Within ML-r2SCAN meta-GGA, tetragonal tungsten bronze Ba3Ta5O15(110) is found to have a surface energy of 1.16 J/m². Within ML-r2SCAN meta-GGA, Sr3W on amorphous SiO2 (remark: a learned potential made the glass; this method failed a lab check) is found to have an effective work function of the metal on the dielectric of 2.90 eV. Within ML-r2SCAN meta-GGA, NbGe2 on AlGaSb2(001) is found to have a γ_int of 1.16 J/m². amorphous Si70Zn16Ca8P6 oxide was studied in ML-r²SCAN with HSE06's shift (remark: a learned potential made the glass; this method failed a lab check), where its estimated Tauc optical gap equals 5.65 eV. Within ML-PBEsol+U, KAgF3 in I4/mcm (remark: without LO-TO splitting) is found to have a highest phonon wavenumber at q = 0 (without LO–TO splitting) of 435 cm⁻¹. BaIn2SiP4(100) in I-4 was studied in an ML model of the study of adsorption in HSE06 (starting from r²SCAN's structures), where its DFT-HSE06 adsorption energy of atomic fluorine equals -1.24 eV. Within ML-r²SCAN+rVV10 with HSE06 band edges, a germanium-on-indium substitution in InAlTe3 in Cc (under the most favorable growth conditions for the defect) (remark: further charges may be stable) is found to have an E_form (EF at midgap) of 0.77 eV. non-crystalline hafnium strontium oxynitride (Hf0.75Sr0.25O1.317N0.289) was studied in ML-r²SCAN+rVV10 (remark: a learned potential made the glass), where its E-modulus equals 115 GPa.